Estimates, from a fitted model

For each compound: ML-estimated formation enthalpy [eV atom⁻¹]; ML-estimated atomic volume [Å³ per atom]
FeAg2F5 -1.8 13.67
Sr3As2 -1.2 32.3
Tl3Sn8Pt5 -0.42 22.1
GdIr -0.70 20.5
K3Rb(SO4)2 -2.1 15.86
HoGa6 -0.33 18.98
Se3Au2 0.00 23.5
FeSF -1.4 14.69
As3Pd11 -0.32 14.79
CaSn2 -0.51 29.1
Mg0.3Fe0.7O -2.0 9.90
Mn3PdO8 -1.5 9.91
Cs2MoO6Tl4 -1.4 23.6
Ge0.2456Ti0.7368Te -0.79 23.2
NaDyF4 -4.0 12.81
MoCl6 (Im-3m) -0.9 26.5